Machine-learning estimates, not calculations

Compound  Case  Method  Remark  Result
bulk 2H-WSe2  interstitial Cu, q = +2  ML-estimated HSE06  -  migration barrier 0.82 eV
monoclinic ZrO2  aluminum replacing a zirconium atom next to interstitial nitrogen  estimated HSE06  -  binding energy at E_F = mid-gap 1.17 eV
wurtzite AlN  Li replacing an Al atom next to Na at an Al site  ML-estimated HSE06  shallow levels aren't counted  ε(+1/0) − E_V 0.43 eV
hafnon, HfSiO4  Ga at a Si site paired with a Na_i interstitial  estimated HSE06  shallow levels aren't counted  charge transition level (+1/0) below the conduction band minimum 6.78 eV